# Predictions of a model fitted to DFT for known or invented materials (not calculations)

ML-r2SCAN run on K3Y2LuO6 (C2/m) finished: non-SOC r2SCAN band gap = 4.58 eV
ML-r2SCAN run on Sr2BeZrS5 (Cmc21) finished: non-SOC r2SCAN band gap = 1.30 eV
ML-r2SCAN run on VGa2Fe2As3O16 (P21/c) finished: non-SOC r2SCAN band gap = 2.00 eV
ML-r2SCAN run on KPPoO5 (P21/c) finished: non-SOC r2SCAN band gap = 4.09 eV
ML-r2SCAN run on KCdBr2Cl (P21/m) finished: non-SOC r2SCAN band gap = 3.78 eV
ML-r2SCAN run on Sr3CaPa2P6 (C2/m) finished: non-SOC r2SCAN band gap = 1.06 eV
ML-r2SCAN run on Cs2SnAs2 (Ibam) finished: non-SOC r2SCAN band gap = 1.41 eV
ML-r2SCAN run on Ba2Na6V3AsO11 (P-1) finished: non-SOC r2SCAN band gap = 2.14 eV
ML-r2SCAN run on CdGa4P4S (R3m) finished: non-SOC r2SCAN band gap = 1.95 eV
ML-r2SCAN run on dicesium disulfide (P-62m) finished: non-SOC r2SCAN band gap = 2.09 eV
ML-r2SCAN run on Cs2PdBr4Cl2 (I4/mmm) finished: non-SOC r2SCAN band gap = 0.83 eV
ML-r2SCAN run on Y9In5S21 (R3) finished: non-SOC r2SCAN band gap = 2.29 eV